Estimated by a model fitted to DFT

crystal	functional	remark	work of separation [J/m²]
cubic MgAl₂O₄ (110) on top of perovskite CaSnO₃ (001)	ML-predicted r²SCAN+rVV10	-	2.68
Cu (001) coating on rutile-structured IrO₂ (100)	ML-predicted r²SCAN+rVV10	this method has passed no lab check, and failed one on pairs that react	2.64
CsCl-type ThTe (110) on top of trigonal Co₂AlSi₂ (01-11)	ML-predicted r²SCAN+rVV10	-	2.52
cubic TaN (100) on top of rutile IrO₂ (100)	ML-predicted r²SCAN+rVV10	-	4.59
Ca (111) coating on orthorhombic perovskite-structured YAlO₃ (100)	ML-predicted r²SCAN+rVV10	this method failed a lab check: a work of adhesion's change between two substrates	1.17
P-6m2 MoC(10-10) on Fm-3m HoTe(100)	ML-predicted r²SCAN+rVV10	-	2.09
Pbcn Mo2C(101) on Fm-3m Rh(111)	ML-predicted r²SCAN+rVV10	-	4.58
R-3m RbSmS2(10-11) on R-3m RbErS2(10-11)	ML-predicted r²SCAN+rVV10	-	1.07
C15 NdMg₂ (111) on top of cubic TiC (100)	ML-predicted r²SCAN+rVV10	-	2.19
B2 HoMg (100) on top of fcc Au (111)	ML-predicted r²SCAN+rVV10	-	3.26
Pnma Ni2Si(100) on I-42d CuGaS2(110)	ML-predicted r²SCAN+rVV10	this method failed a lab check: work of separation	1.61
Pnma PtGe(001) on Cmcm NbB(111)	ML-predicted r²SCAN+rVV10	-	3.09
CsCl-type NdHg (100) on top of tetragonal CrO₂ (110)	ML-predicted r²SCAN+rVV10	-	3.92
orthorhombic BaCO₃ (101) on top of tetragonal BaO₂ (001)	ML-predicted r²SCAN+rVV10	-	0.42
tetragonal Zr₅Te₄ (100) on top of cubic BN (110)	ML-predicted r²SCAN+rVV10	this method failed a lab check: work of separation	0.57
orthorhombic Ag₂GeO₃ (001) on top of hexagonal PrBr₃ (11-20)	ML-predicted r²SCAN+rVV10	-	0.7